Predictions of a model fitted to DFT.

Task: estimate the ML-DFT (r2SCAN) result for tetragonal Bi2 O4 Sr1 [I4₁] (remark: without LO-TO splitting).
Answer: top zone-centre optical mode 590 cm⁻¹

Q: What does ML-DFT (r2SCAN) give for tetragonal Au2 Na1 O4 [I4₁/a]?
A: The predicted bandgap is 0.00 eV.